Surrogate-model predictions

Within ML-estimated HSE06, Ti in place of one In atom beside substitutional Mg on the In sublattice in zinc-blende InP is found to have a fixed-charge binding energy for Mg_In(-1) + Ti_In(0) → Mg_In–Ti_In(-1) of 0.02 eV.
Within ML-estimated HSE06, the Cl_C-Mn_C pair in 3C-SiC is found to have an energy released by the reaction Cl_C(+2) + Mn_C(0) → Cl_C–Mn_C(+2) of 0.54 eV.